Task: estimate the ML-r²SCAN result for Al₂BaMg₂N₄ in Cm, monoclinic.
Answer: mean vibrational frequency 403 cm^-1

Q: What does ML-r2SCAN + spin-orbit coupling give for AgSSe₂SrY in Cmcm, orthorhombic?
A: The linear spin-splitting coefficient of the conduction band is 0.0000 eV Å.

Task: estimate the ML-r²SCAN result for CuTaZn in Pnma, orthorhombic.
Answer: K/G 2.22

Q: What does ML-r²SCAN give for ThNiAl11 in C2/m?
A: The plasmonic quality factor −ε_1/ε_2 at 633 nm is 0.87.